Throughout this document, values are a machine-learned model's estimates of what the named functional would produce, not calculations or measurements. Some random noise has been added.

Question: For Sb on Zn's site next to interstitial Nb in wurtzite ZnO (P63mc), what is the binding energy (energy released on pairing) for neutral pair from neutral constituents in ML-predicted hybrid DFT (HSE06)? Answer: about 1.92 eV.
In ML-predicted hybrid DFT (HSE06), the pairing energy (isolated neutral defects minus neutral pair, positive if bound) associated with one S atom in place of a host Se atom next to an added Pt atom on top of the layer in WSe2 monolayer is about 0.5 eV.
[ML-predicted hybrid DFT (HSE06)] The complex binding energy (positive means attraction) for neutral pair from neutral constituents for an As-on-O substitution paired with interstitial Li (As$_\text{O}$–Li$_\text{i}$) in anatase titania (I4$_{1}$/amd) is 1.76 eV.
Result for an added Zr atom on top of the layer and a vacancy on the W sublattice in adjacent positions in the WS2 monolayer lattice, ML-predicted hybrid DFT (HSE06) level, binding energy (energy released when two neutral defects form a neutral pair): 7.8 eV.
Using ML-predicted hybrid DFT (HSE06), we find that the association energy (energy cost of separating the pair) for neutral defects for the N-Cu pair (N_As–Cu_i) in aluminum arsenide is 0.1 eV.
If you need the binding energy (energy released on pairing) for neutral pair from neutral constituents for a Br substitutional on N adjacent to a Ta substitutional on B in BN (No. 216), ML-predicted hybrid DFT (HSE06) gives -1.0 eV.
The ML-predicted hybrid DFT (HSE06) data give the binding energy (positive if they attract) (between neutral defects) for interstitial B next to interstitial Mn in ZrSiO4 (I41/amd) as 0.76 eV.
Going by ML-predicted hybrid DFT (HSE06), the binding energy E<sub>b</sub> (neutral defects, isolated defects minus complex) for a gold interstitial defect next to a titanium interstitial defect in zinc blende GaSb should be 0.9 eV.
In ML-predicted hybrid DFT (HSE06), the E_bind (neutral defects, > 0 is attractive) associated with As on La's site next to N on O's site in hexagonal La2O3 (P-3m1) is 4.0 eV.
In the case of a nearest-neighbor C_i–B_Zr pair in baddeleyite (ZrO2), the binding energy (positive if they attract) (between neutral defects) from ML-predicted hybrid DFT (HSE06) is about 3.2 eV.
[ML-predicted hybrid DFT (HSE06)] The binding energy (positive if they attract) (between neutral defects) for a pair made of interstitial Li and O-site S in anatase titania (I41/amd) is 0.3 eV.
In ML-predicted hybrid DFT (HSE06), the binding energy (positive if they attract) (between neutral defects) associated with a complex of As at the Ge position and Ni in an interstitial position in rutile GeO2 (P42/mnm) is about 1.01 eV.
Modelling a bromine–boron defect pair (Br_O–B_i) in hexagonal La2O3 with ML-predicted hybrid DFT (HSE06), one finds that the E_bind for neutral defects (positive means attraction) is about -0.2 eV.
For the B adatom in the first coordination shell of the Al adatom in MoS2 monolayer, ML-predicted hybrid DFT (HSE06) gives the neutral complex binding energy as about 1.4 eV.
Here the pairing energy (positive = bound) for neutral defects for Bi$_{Zr}$–Si$_{O}$ in monoclinic O$_{2}$Zr (No. 14) is given by ML-predicted hybrid DFT (HSE06) as 4.7 eV.
Note on a complex of Cu substituting for Si and Cd substituting for Si in alpha-quartz SiO$_2$ (P3$_2$21): binding energy (positive if they attract) (between neutral defects) with ML-predicted hybrid DFT (HSE06) is about 1.42 eV.
